Values estimated by a neural network for real and hypothetical materials (not simulated directly).

Sc2Se3 (space group Fddd), interstitial hydrogen atom (H_{i}) by ML-r2SCAN with HSE06 band edges (remark: further charges may be stable) -> (0/+1) charge transition level above the VBM 1.38 eV
PbS3 (space group P-42_1m) by ML-HSE06 -> estimated electronic band gap 1.14 eV
Hf (space group P6_3/mmc), isolated Sn solute atom by ML-r2SCAN -> enthalpy of solution from the pure element -0.83 eV
Bi8Ge8O27 (space group R3m), neutral O vacancy, O-rich by ML-r2SCAN -> energy of formation 2.80 eV
Rb2Se2S (space group Pmn2_1) by ML-r2SCAN -> ΔE_f -0.94 eV per atom
Ca3Pt3CuAs4 (space group Pmmm) by ML-r2SCAN -> ΔE_f -0.94 eV per atom
Cd3V2ScLaO11 (space group Immm) by ML-r2SCAN -> ΔE_f -2.53 eV per atom
Tl2MnS2 (space group R-3m) by ML-HSE06+D3 -> ΔE_f -0.60 eV per atom
junction between CaSnO3 and SrHfO3, (001) orientation, at the in-plane lattice constant of PbSnO3 by an ML model of a dielectric-dependent hybrid+SOC (remark: this method failed a lab check) -> VBO (first layer relative to the second layer) -0.20 eV
junction between Al0.8125Ga0.1875N and In0.25Al0.6875Ga0.0625N, (0001) orientation, at the in-plane lattice constant of ZnO by ML-HSE06+SOC (remark: this method failed a lab check) -> VBO (first layer relative to the second layer) -0.16 eV
Sr3Ca3ZnSi2Au2 (space group P-6m2) by ML-r2SCAN -> ΔE_f -0.55 eV per atom
HfMn2Se4 (space group P2/m), substitutional bromine on the selenium site (BrSe) by ML-r2SCAN with HSE06 band edges (remark: further charges may be stable) -> (−1/0) charge transition level above the VBM 1.38 eV